Calculated results with some random noise added

approximate HSE06 gives Ti on Hf's site next to Zr on Hf's site in polar orthorhombic HfO2 an energy gain upon Ti_Hf(-2) + Zr_Hf(0) → Ti_Hf–Zr_Hf(-2) of 0.06 eV.